Surrogate-model predictions

{"compound": "Pt(001) on Ta-ended TaN(0001) (tungsten carbide structure)", "method": "estimated r2SCAN+rVV10", "remark": "this method has passed no lab check, and failed one on pairs that react", "separation work [J/m2]": 6.88}
{"compound": "Im-3m Na(100) on Fm-3m GdSb(100)", "method": "estimated r2SCAN+rVV10", "ideal work of separation (W_sep) [J/m2]": 0.9}
{"compound": "tetragonal In (101) covered by monoclinic Co₂Al₉ (101)", "method": "estimated r2SCAN+rVV10", "ideal work of separation (W_sep) [J/m2]": 1.97}
{"compound": "cubic Fe₃Si (110) covered by tetragonal IrO₂ (100)", "method": "estimated r2SCAN+rVV10", "ideal work of separation (W_sep) [J/m2]": 3.85}
{"compound": "cubic HfRu (100) covered by rhombohedral Bi (01-15)", "method": "estimated r2SCAN+rVV10", "ideal work of separation (W_sep) [J/m2]": 2.57}
{"compound": "cubic CoAl (110) covered by hexagonal Zr₅Al₃C (10-10)", "method": "estimated r2SCAN+rVV10", "ideal work of separation (W_sep) [J/m2]": 3.66}
{"compound": "trigonal MgO₂H₂ (0001) covered by cubic HfC (100)", "method": "estimated r2SCAN+rVV10", "remark": "this method failed a lab check: work of separation", "ideal work of separation (W_sep) [J/m2]": 0.6}
{"compound": "P2/c InNbO4(11-1) on P63mc ZnS(10-10) [4H polytype]", "method": "estimated r2SCAN+rVV10", "ideal work of separation (W_sep) [J/m2]": 0.8}
{"compound": "orthorhombic As₂O₅ (101) covered by cubic Ag (111)", "method": "estimated r2SCAN+rVV10", "remark": "this method failed a lab check: work of separation", "ideal work of separation (W_sep) [J/m2]": 1.29}
{"compound": "orthorhombic Sr₃P₄ (100) covered by tetragonal Nb₃B₂ (100)", "method": "estimated r2SCAN+rVV10", "remark": "this method failed a lab check: work of separation", "ideal work of separation (W_sep) [J/m2]": 2.74}
{"compound": "cubic InAs (110) covered by cubic UO₃ (110)", "method": "estimated r2SCAN+rVV10", "ideal work of separation (W_sep) [J/m2]": 0.85}
{"compound": "F-43m BAs(111)B on F-43m BeS(111)B", "method": "estimated r2SCAN+rVV10", "ideal work of separation (W_sep) [J/m2]": 1.66}
{"compound": "Zn(0001) on Y2SiO5(−111) (X2 oxyorthosilicate structure)", "method": "estimated r2SCAN+rVV10", "remark": "this method failed a lab check: a work of adhesion's change between two substrates", "separation work [J/m2]": 0.75}
{"compound": "orthorhombic AgCuS (010) covered by orthorhombic Y₃Ge₅ (011)", "method": "estimated r2SCAN+rVV10", "remark": "this method failed a lab check: work of separation", "ideal work of separation (W_sep) [J/m2]": 1.38}
{"compound": "cubic Li₃Sb (111) covered by rhombohedral RbTmS₂ (10-14)", "method": "estimated r2SCAN+rVV10", "ideal work of separation (W_sep) [J/m2]": 0.83}
{"compound": "cubic BAs (100) covered by cubic ZrC (100)", "method": "estimated r2SCAN+rVV10", "remark": "this method failed a lab check: work of separation", "ideal work of separation (W_sep) [J/m2]": 2.89}